Rough figures, taken from calculations and perturbed at random.

With the approximate HSE06 functional, the E_mig within the (0 0 1) plane for diffusion of the Si_Al-V_Al complex in corundum Al2O3 (q = -2) works out to about 2.5 eV.
The band offset VBM(SnSe) − VBM(MoTe2) obtained with approximate r2SCAN+rVV10 with HSE06 band edges for MoTe2 on SnSe (remark: this method failed a lab check: barrier for holes) is 0.8 eV.
In this work, the upper limit on E_mig for 3D diffusion for diffusion of the B_Si-V_Si complex in 4H-SiC (q = 0, unpaired electrons: 1) at the approximate r²SCAN level is about 7.15 eV.
Result for diffusion of the Co_Ti-V_Ti complex in hcp Ti (remark: The search reached its limit of time before it had tried every likely hop, so a lower path is likelier than usual), approximate r²SCAN level, activation energy of the diffusion coefficient: about 3.31 eV.
Result for I-42d ZnCN2(110) on P21/c LaVO4(011), approximate r2SCAN+rVV10 with HSE06 band edges level, band offset CBM(ZnCN2) − CBM(LaVO4): about 1.0 eV.
Within the approximate r2SCAN+rVV10 with HSE06 band edges approximation, the band offset CBM(Bi2Te3) − CBM(MoSSe) for a Bi2Te3/MoSSe heterobilayer takes the value about -1.49 eV.
Turning to largely disordered Al3Y deposited on HfO2, with 7 interfacial O atoms per nm² (remark: a learned potential made the glass), the approximate r²SCAN unrelaxed W_sep amounts to about 4.04 J/m².
Evaluating the metastable (4+/3+) thermodynamic transition level below the conduction band edge for a nearest-neighbor C_O–Ti_Zr pair in baddeleyite (ZrO2) with approximate HSE06 gives 2.8 eV.
When SnO on Mg(OH)2 (remark: this method failed a lab check: barrier for holes) is treated with approximate r2SCAN+rVV10 with HSE06 band edges, the band offset VBM(Mg(OH)2) − VBM(SnO) is 0.8 eV.
As for a nearest-neighbor Be_Al–V_N pair in wurtzite AlN, the binding energy of the complex (energy released on pairing) for Fermi level at the valence band maximum with approximate HSE06 comes out at 2.10 eV.
Applied to gallium occupying Ge or Si lattice sites at the interface of germanium on (111)-oriented silicon (1.95 x 10^14 cm^-2), approximate HSE06 gives the solute segregation energy ΔE_seg referenced to a bulk-like site in Ge as about -0.03 eV.
According to approximate r²SCAN, the upper limit on E_mig for 3D diffusion for S migration by the interstitial mechanism in Si2N2O (Cmc21, orthorhombic, charge 0) equals 2.88 eV.
For the band offset CBM(TiO2) − CBM(Bi2Al4O9) for TiO2(112) [I41/amd] on top of mullite-type Bi2Al4O9(010), the approximate r2SCAN+rVV10 with HSE06 band edges value is about -0.99 eV.
For a nearest-neighbor Al_Sn–N_O pair in rutile SnO2 (remark: the host may rearrange around Al_Sn–N_O(0)), the metastable (+/0) thermodynamic transition level below the conduction band edge expected from approximate HSE06 is 0.93 eV.
What does approximate r²SCAN give for the free energy of grain boundary segregation of the Au(Sc) alloy at 750 K? about -0.01 eV.
With the approximate r²SCAN functional, the E_mig within the (0 0 1) plane for Ga migration by the interstitial mechanism in YOF (R-3m, rhombohedral, charge +1) works out to 1.4 eV.
If you need the p-type Schottky barrier height for the Er/AlSb(110) interface (remark: this method failed a lab check: a barrier's change between two contacts on one III–V crystal; this method failed a lab check: a barrier's change between two nitrides or other such compounds on Si or Ge; 4f levels left out), approximate r2SCAN with HSE06 band edges gives 0.37 eV.
Entry for a nearest-neighbor Hf_La–Zr_La pair in A-La2O3 (remark: a level of Hf_La(0) may be missing; a level of Zr_La(0) may be missing): approximate HSE06 binding energy of the complex (energy released on pairing) for neutral pair from neutral constituents = 0.87 eV.
